Estimates, from a fitted model

Columns: ML-estimated fundamental band gap [electronvolts]; ML-estimated thermal conductivity [W/(m K)]; ML-estimated bulk modulus [GPa]
CaSrGeS4 = 3.28, 1.4, 41
La2Al4S9 (lanthanum aluminum sulfide) = 3.36, 1.6, 59
Bi3BWO9 = 2.97, 1.2, 72
CsTlCl4 (cesium thallium chloride) = 3.45, 0.60, 10
NaPGe = 1.25, 4.1, 44
Lu2MnFeO6 (lutetium manganese iron oxide) = 1.25, 3.5, 170
CaGdCrO4 (calcium gadolinium chromium oxide) = 3.36, 2.9, 150
Cu0.13Zn0.87Sc2Te4 = 0.63, 1.3, 45
Sr4Ti0.51Pt2.49O10 (strontium titanium platinum oxide) = 2.02, 1.9, 120
Na2CdSe2O6 = 4.70, 1.5, 46
NaSrCeS3 = 2.52, 1.6, 47
Al0.08Ga0.92As (aluminum gallium arsenide) (F-43m) = 1.52, 14, 74
Bi3S2NO11 = 3.61, 1.0, 60
GeV2S6 = 0.74, 2.4, 44
Ag2H12C5F2.4Cl0.6Sb = 3.48, 0.79, 14
Cd0.03In0.98Te0.02As0.97 = 0.52, 10, 58